Cd0.6875Zn0.3125Se/Hg0.375Cd0.625S0.3125Te0.6875 heterostructure, pseudomorphic on CdTe(110) by ML-HSE06 + SOC (remark: this method failed a lab check) → conduction-band edge of the second layer above that of the first layer -0.02 eV
a-In13Si11As6S70 by ML-r2SCAN with HSE06's shift (remark: a learned potential made the glass; this method failed a lab check) → estimated Tauc gap 2.30 eV
Rb4KCl5 [I4/m] by ML-r2SCAN+rVV10 → conduction-band effective mass 0.43 mₑ
Ge(110) covered by AuPb2 by ML-r²SCAN → interface energy E_int 0.64 J/m^2
a-(ZnO)0.742(Sc2O3)0.258 by ML-r2SCAN+rVV10 (remark: a learned potential made the glass) → E 107 GPa
HfPdSi [Pnma, orthorhombic], (100) facet by ML-RPBE → RPBE adsorption energy of C 1.90 eV
Ti3VMo4 [Immm, orthorhombic] by ML-r²SCAN → orientation-averaged linear expansion coefficient α(300 K) 6.7 10⁻⁶/K
Rb4I3Cl [Cmmm, orthorhombic] by ML-HSE → estimated VBM–CBM gap 4.93 eV
Ga0.625In0.375As/GaP heterostructure, pseudomorphic on InP(110) by ML-HSE06 + SOC (remark: this method failed a lab check) → valence-band edge of the first layer above that of the second layer 0.15 eV
Pt3Ni gate on amorphous HfO2 by ML-r²SCAN (remark: a learned potential made the glass; this method failed a lab check) → effective work function (EWF) 4.97 eV
bilayer ScAgP2S6 by ML-r2SCAN+rVV10 (remark: this method failed a lab check) → reversible work of separation per unit interface area 0.242 J/m^2
LuTaF6 [R-3m, rhombohedral] by ML-r²SCAN → effective mass of holes 8.7 mₑ
Y5ZnSb4 [I4/m, tetragonal] by ML-r²SCAN → estimated VBM–CBM gap 0.00 eV
ZrC [P-6m2, hexagonal] by ML-r²SCAN → orientation-averaged linear expansion coefficient α(300 K) 5.6 10⁻⁶/K
W5H6MnN8 [Fdd2, orthorhombic] by ML-HSE → estimated VBM–CBM gap 1.62 eV
Sn [I41/amd], dilute Ca solute by ML-r²SCAN → ΔH_sol (elemental solute reference) -1.11 eV